Machine-learning estimates for materials that may not exist:

When δ-NbN (100) on top of orthorhombic Te₂SO₇ (110) is calculated with ML-r2SCAN+rVV10 with HSE06 band edges (remark: this method failed a lab check), the n-type SBH is 2.02 eV.

We ran ML-r2SCAN+rVV10 with HSE06 band edges on Imm2 Cu2SnTe3(010) on P31c Si3N4(10-10) (remark: this method failed a lab check) and found that its n-type SBH is 4.23 eV.

We ran ML-r2SCAN+rVV10 with HSE06 band edges on Fm-3m La(100) on P-3m1 TiS2(0001) (remark: this method failed a lab check) and found that its n-type SBH is 0.20 eV.

When Im-3m Mo(100) on P6322 SrTa4O11(10-12) is calculated with ML-r2SCAN+rVV10 with HSE06 band edges (remark: this method failed a lab check), the n-type SBH is 0.99 eV.

We ran ML-r2SCAN+rVV10 with HSE06 band edges on hexagonal TaSi₂ (0001) on top of trirutile MgSb₂O₆ (101) (remark: this method failed a lab check) and found that its n-type SBH is -0.02 eV.

When fcc Ag (100) on top of monoclinic YNbO₄ (010), fit 2 is calculated with ML-r2SCAN+rVV10 with HSE06 band edges (remark: this method failed a lab check), the n-type SBH is 0.63 eV.

When orthorhombic Zr₃AlN (010) on top of sillenite Bi₁₂SiO₂₀ (100) is calculated with ML-r2SCAN+rVV10 with HSE06 band edges (remark: this method failed a lab check), the n-type SBH is 0.73 eV.

When tetragonal TaAs (103) on top of cuprite Cu₂O (110) is calculated with ML-r2SCAN+rVV10 with HSE06 band edges (remark: this method failed a lab check), the n-type SBH is 1.03 eV.

We ran ML-r2SCAN+rVV10 with HSE06 band edges on R-3m PtCoO2(0001) on P21/c ZrO2(110) (remark: this method failed a lab check) and found that its n-type SBH is 1.93 eV.

We ran ML-r2SCAN+rVV10 with HSE06 band edges on Pm-3m RuAl(100) on P3121 AlAsO4(0001) (remark: this method failed a lab check) and found that its n-type SBH is 1.31 eV.

We ran ML-r2SCAN+rVV10 with HSE06 band edges on tetragonal W₅Si₃ (100) on top of rhombohedral CuGaO₂ (01-12) (remark: this method failed a lab check) and found that its n-type SBH is 0.86 eV.

We ran ML-r2SCAN+rVV10 with HSE06 band edges on Pnma Ir2Si(010) on Amm2 BaTiO3(100) (remark: this method failed a lab check) and found that its n-type SBH is 0.48 eV.

When Pm-3m YPd3(111) on P3221 SiO2(01-11) is calculated with ML-r2SCAN+rVV10 with HSE06 band edges (remark: this method failed a lab check), the n-type SBH is 3.40 eV.

When P4/mmm MnAl(201) on F-43m ZnTe(111)B, fit 2 is calculated with ML-r2SCAN+rVV10 with HSE06 band edges (remark: this method failed a lab check), the n-type SBH is 1.30 eV.

When fcc Au (110) on top of tetragonal CdZnTe₂ (112) [zincblende (110)] is calculated with ML-r2SCAN+rVV10 with HSE06 band edges (remark: this method failed a lab check), the n-type SBH is 0.86 eV.

When monoclinic MoO₂ (10-1) on top of cubic C (111) is calculated with ML-r2SCAN+rVV10 with HSE06 band edges (remark: this method failed a lab check), the n-type SBH is 4.11 eV.

We ran ML-r2SCAN+rVV10 with HSE06 band edges on P6222 NbGe2(0001) on P212121 BaGeO3(001) (remark: this method failed a lab check) and found that its n-type SBH is 0.70 eV.

When Pnnm NiSb2(010) on I-42d MgSiAs2(110) is calculated with ML-r2SCAN+rVV10 with HSE06 band edges (remark: this method failed a lab check), the n-type SBH is 0.90 eV.

When C2/c Cu6Sn5(110) on Pnma PbCl2(100) is calculated with ML-r2SCAN+rVV10 with HSE06 band edges (remark: this method failed a lab check), the n-type SBH is 1.33 eV.

When TaN (10-10) (P-62m) on top of orthorhombic GdAlO₃ (100) is calculated with ML-r2SCAN+rVV10 with HSE06 band edges (remark: this method failed a lab check; 4f levels left out), the n-type SBH is 2.57 eV.

When hexagonal Pm (0001) on top of cubic Lu₂O₃ (110) is calculated with ML-r2SCAN+rVV10 with HSE06 band edges (remark: this method failed a lab check; 4f levels left out), the n-type SBH is 1.06 eV.

When cubic LaTe (100) on top of half-Heusler ZrCoBi (110) is calculated with ML-r2SCAN+rVV10 with HSE06 band edges (remark: this method failed a lab check), the n-type SBH is 0.56 eV.

When hexagonal AuSn (0001) on top of trigonal BaSb₂O₆ (11-20) is calculated with ML-r2SCAN+rVV10 with HSE06 band edges (remark: this method failed a lab check), the n-type SBH is 1.33 eV.

When Fm-3m Al(111) on R-3c GaF3(01-12) is calculated with ML-r2SCAN+rVV10 with HSE06 band edges (remark: this method failed a lab check), the n-type SBH is 0.90 eV.